Surrogate-model predictions

When a film of AgYTe2(101) on Sb2Te3(0001) is calculated with ML-r2SCAN+rVV10, the interfacial work of separation is 0.29 J/m².
When a film of Co2MnSi(110) on Zr5Te4(100) is calculated with ML-r2SCAN+rVV10, the interfacial work of separation is 1.63 J/m².